Surrogate-model predictions

Q: What does ML-r²SCAN+rVV10 give for Pm-3m FeNi3(100)/P4/mmm potassium tetrachloropalladate(II) (001) (remark: this method failed a lab check: work of separation)?
A: The interface separation energy is 0.29 J m⁻².

Q: What does ML-r²SCAN+rVV10 give for Cm ScAl3N4(010) [wurtzite (11-20)] on R-3m SnSb2Te4(0001)?
A: The interface separation energy is 0.48 J m⁻².

Q: What does ML-r²SCAN+rVV10 give for Fm-3m cobalt disilicide (111)/P42/mnm manganese(II) fluoride (101) (remark: this method failed a lab check: work of separation)?
A: The interface separation energy is 0.89 J m⁻².

Task: estimate the ML-r²SCAN+rVV10 result for P42/mnm molybdenum dioxide (100)/I4/mcm pentamolybdenum trisilicide (110).
Answer: interface separation energy 2.71 J m⁻²

Task: estimate the ML-r²SCAN+rVV10 result for P63/mmc lutetium(0001)/P6322 nickel nitride (11-21).
Answer: interface separation energy 4.58 J m⁻²

Q: What does ML-r²SCAN+rVV10 give for Cmcm TiSi2(001) on P21/c Bi2O3(010) (remark: this method failed a lab check: work of separation)?
A: The interface separation energy is 0.89 J m⁻².

Task: estimate the ML-r²SCAN+rVV10 result for P-3m1 magnesium bromide (0001)/I41/a calcium tungstate (101).
Answer: interface separation energy 0.25 J m⁻²

Q: What does ML-r²SCAN+rVV10 give for copper(001) deposited on yttrium disilicate (111) (remark: this method failed a lab check: a work of adhesion's change between two substrates)?
A: The work of interfacial separation per unit area is 0.92 J m⁻².

Q: What does ML-r²SCAN+rVV10 give for C2/m Hf2Te(100)/Im-3m vanadium(110)?
A: The interface separation energy is 2.81 J m⁻².

Task: estimate the ML-r²SCAN+rVV10 result for Fm-3m yttrium dihydride (110)/Cmcm CaPtO3(110) (remark: this method failed a lab check: work of separation).
Answer: interface separation energy 4.8 J m⁻²

Q: What does ML-r²SCAN+rVV10 give for I41/amd yttrium disilicide (001)/C2/m tantalum diantimonide (20-1)?
A: The interface separation energy is 1.27 J m⁻².

Task: estimate the ML-r²SCAN+rVV10 result for P-3m1 CaMg2Sb2(0001)/I4/mmm OsAl2(001).
Answer: interface separation energy 1.26 J m⁻²

Q: What does ML-r²SCAN+rVV10 give for potassium(110) deposited on lead(II) oxide (001) (remark: this method failed a lab check: a work of adhesion's change between two substrates)?
A: The work of interfacial separation per unit area is 0.32 J m⁻².

Q: What does ML-r²SCAN+rVV10 give for I-42d magnesium germanium phosphide (001)/P4/nmm Bi2OS2(001)?
A: The interface separation energy is 0.59 J m⁻².

Q: What does ML-r²SCAN+rVV10 give for I4/mcm Ta2Ni(110)/P4/mmm iron platinum (001)?
A: The interface separation energy is 5.87 J m⁻².

Task: estimate the ML-r²SCAN+rVV10 result for Pnnm FeP2(010) on Pnma LaLuO3(100).
Answer: interface separation energy 1.14 J m⁻²